Caption: Ca3Pr2Ge3O12 unit cell. ML-estimated characteristic Debye temperature: 520 K.

Caption: Cs24Sb136 unit cell. ML-estimated bulk modulus: 20.1 GPa.